Machine-learning estimates, not calculations

{"formula": "P63mc CdS(10-10)/P-3m1 SrMg2As2(10-11)", "xc": "ML-estimated r²SCAN+rVV10", "separation work [J/m^2]": 0.7}
{"formula": "P6/mmm LaGa2(10-11)/P4/mmm TiAl(101)", "xc": "ML-estimated r²SCAN+rVV10", "separation work [J/m^2]": 2.33}
{"formula": "R-3m Y2C(0001) on Im-3m Li(111)", "xc": "ML-estimated r²SCAN+rVV10", "separation work [J/m^2]": 1.17}
{"formula": "R-3m PdCoO2(0001)/Pa-3 CuS2(100)", "xc": "ML-estimated r²SCAN+rVV10", "separation work [J/m^2]": 3.15}
{"formula": "P-3m1 TiTe2(0001)/Im-3m Na(110)", "xc": "ML-estimated r²SCAN+rVV10", "separation work [J/m^2]": 1.04}
{"formula": "I4/mcm Ta2B(211)/I4/mmm Bi2O2Se(101)", "xc": "ML-estimated r²SCAN+rVV10", "remark": "this method failed a lab check: work of separation", "separation work [J/m^2]": 2.36}
{"formula": "TiAl-terminated antiperovskite-type Ti3AlN(111) with an Ag(001) overlayer", "xc": "ML-estimated r²SCAN+rVV10", "remark": "this method has passed no lab check, and failed one on pairs that react", "ideal work of separation (W_sep) [J/m^2]": 2.76}
{"formula": "P42/mnm ZnF2(100)/R-3m KLuS2(10-11)", "xc": "ML-estimated r²SCAN+rVV10", "separation work [J/m^2]": 0.77}
{"formula": "F-43m NiMnSb(111) on Im-3m Li(110)", "xc": "ML-estimated r²SCAN+rVV10", "separation work [J/m^2]": 1.92}
{"formula": "Ccce AuSn4(010) on I4/mmm TiAl3(101)", "xc": "ML-estimated r²SCAN+rVV10", "separation work [J/m^2]": 2.11}
{"formula": "P63/mmc Ru(0001)/P4/ncc Sr3SiO5(101)", "xc": "ML-estimated r²SCAN+rVV10", "remark": "this method failed a lab check: work of separation", "separation work [J/m^2]": 1.61}
{"formula": "I4/mmm NbPd3(001) on I41/amd Mo2N(001)", "xc": "ML-estimated r²SCAN+rVV10", "separation work [J/m^2]": 4.13}
{"formula": "I41/amd Mo2N(001) on P-3m1 BaMg2Bi2(0001)", "xc": "ML-estimated r²SCAN+rVV10", "remark": "this method failed a lab check: work of separation", "separation work [J/m^2]": 1.41}
{"formula": "P-3m1 Ti2O(01-11)/I-42d CuBS2(110)", "xc": "ML-estimated r²SCAN+rVV10", "remark": "this method failed a lab check: work of separation", "separation work [J/m^2]": 2.1}
{"formula": "Fm-3m LiH(100)/C2/m BiSe2(100)", "xc": "ML-estimated r²SCAN+rVV10", "separation work [J/m^2]": 0.41}
{"formula": "I4/mcm Mo2B(101)/Fm-3m ThN(100)", "xc": "ML-estimated r²SCAN+rVV10", "separation work [J/m^2]": 3.27}